A fitted model's guesses for possibly hypothetical materials

ML-r²SCAN run on Sc2SeS2 (R3m), (11-20) surface finished: adsorption energy of H2O by r2SCAN = -1.22 eV